# Estimates from a network trained on simulations for real and hypothetical materials (not simulated directly)

According to ML-HSE06 hybrid DFT, CoSc2O4 [P-1] has a clamped-ion dielectric permittivity ε(∞) of 4.18.

According to ML-HSE06 hybrid DFT, K2SrCl4 [I4/mmm] has a clamped-ion dielectric permittivity ε(∞) of 2.31.

According to ML-r2SCAN meta-GGA, Li3Ta8Re3Ir5Sn5Ge3 [Pmm2] has a r2SCAN high-frequency relative permittivity of 18.7.

At the ML-r2SCANh level, Ta3NbNi4N4O8 [P1] shows a clamped-ion dielectric permittivity ε(∞) of 6.52.

At the ML-r2SCAN meta-GGA level, RaSr3Ca9Cd3O16 [I23] shows a r2SCAN high-frequency relative permittivity of 3.85.

At the ML-r2SCAN meta-GGA level, Sr16BeZn7P16 [P1] shows a r2SCAN high-frequency relative permittivity of 7.94.

At the ML-r2SCAN meta-GGA level, monoclinic disilver carbonate shows a r2SCAN high-frequency relative permittivity of 4.30.

At the ML-HSE06 hybrid DFT level, CsZnF3 (cesium trifluorozincate) [P6_3/mmc] shows a clamped-ion dielectric permittivity ε(∞) of 2.35.

At the ML-HSE06 hybrid DFT level, RbHgFe2Br8 [P-1] shows a clamped-ion dielectric permittivity ε(∞) of 3.64.

According to ML-r2SCAN meta-GGA, NH4AlF4 (ammonium tetrafluoroaluminate) [I4/mcm] has a r2SCAN high-frequency relative permittivity of 2.04.

According to ML-HSE06 hybrid DFT, EuBiO4 [P2/c] has a clamped-ion dielectric permittivity ε(∞) of 5.24.

According to ML-r2SCAN meta-GGA, Sr2Al2O2Te3 [C2/m] has a clamped-ion dielectric permittivity ε(∞) of 5.36.

At the ML-r2SCAN meta-GGA level, Li2Zn7In6GeO19 [Pc] shows a r2SCAN high-frequency relative permittivity of 4.06.

At the ML-r2SCAN and PBEsol+U level, BaZn4Sc2O8 [P2/m] shows a clamped-ion dielectric permittivity ε(∞) of 4.56.

At the ML-HSE06 hybrid DFT level, AgSmZnWO6 [P2_1] shows a clamped-ion dielectric permittivity ε(∞) of 4.66.

At the ML-r2SCAN and HSE06 level, Nb2O5 [I4/mmm] shows a clamped-ion dielectric permittivity ε(∞) of 4.51.